Estimated by a model fitted to DFT

corundum (aluminum(III) oxide), Fe-vacancy pair (Fe_Al–V_Al) by surrogate DFT-HSE06 (remark: shallow levels aren't counted) → ε(1+/2+) − Ev 0.61 eV
3C-carborundum, Be-N pair (Be_i–N_i) by ML-estimated DFT-HSE06 → pairing energy (positive if bound) for Be_i^2+ + N_i^0 ⇌ (Be_i–N_i)^2+ 1.42 eV
monoclinic hafnium(IV) oxide (P2_1/c), Br-O pair (Br_O–O_i) by ML-estimated DFT-HSE06 → pairing energy (positive if bound) for Br_O^1+ + O_i^2+ ⇌ (Br_O–O_i)^3+ 0.73 eV